| formula | space group | case | theory | remark | result |
|---|---|---|---|---|---|
| elemental ruthenium | P6₃/mmc | single scandium impurity atom | ML-DFT (r2SCAN) | - | solution enthalpy referenced to the pure solute element -0.1 eV |
| Si₀.₅₇Zn₀.₂₅La₀.₁₈O₁.₆₆ glass | - | - | ML-r2SCAN+rVV10 | a learned potential made the glass | energy of formation ΔE_f -2.9 eV atom⁻¹ |
| Cd dissolved in Cu at 850 K | - | - | ML-DFT (r2SCAN) | - | ΔG_seg (bulk → GB) -0.5 eV |
| CuPd(110) on MgTiO3(0001) (ilmenite structure) | - | - | ML-r2SCAN+rVV10 with HSE06 band edges | - | barrier height Φ_Bn 2.4 eV |
| (013)-oriented NaSrAsS₄ surface | Ama2 | - | an ML model of the study of adsorption in HSE06+D4 (starting from r2SCAN's structures) | - | ΔE_ads of C (HSE06-D4) 4.5 eV |
| AlₓGa₁₋ₓN (x = 0.0625)/CdₓZn₁₋ₓO (x = 0.0625) interface, (0001) orientation, at the in-plane lattice constant of AlN | - | - | ML-HSE06 + spin-orbit coupling | this method failed a lab check | valence band lineup (Al₀.₀₆₂₅Ga₀.₉₃₇₅N measured from Cd₀.₀₆₂₅Zn₀.₉₃₇₅O) -0.2 eV |
| Sc₂Ta₂CrC₃ | P3̄m1 | - | ML-vdW-DF3-opt2 | - | estimated energy gap 0.0 eV |
| amorphous Sb9Ge11Se80 | - | - | ML-r2SCAN+D3 | a learned potential made the glass | per-atom formation energy -0.1 eV atom⁻¹ |
| In3NbTe2Se2 | Cmm2 | (100) surface | ML-r2SCAN+rVV10 | - | valence band maximum below the vacuum level 4.9 eV |
| Ba₂Bi₆Ru₃C₆O₁₉ | P4₂/mnm | - | ML-DFT (r2SCAN) | - | valence-band hole effective mass 4 m_e |
| TaP (001) (I4₁md) deposited on ZnGa₂O₄ (110) (Fd3̄m) | - | - | ML-r2SCAN+rVV10 with HSE06 band edges | this method failed a lab check | barrier height Φ_Bn 0.7 eV |
| RhSiTe3 | R-3 | - | ML-DFT (r2SCAN) | - | m_e* 0.4 m_e |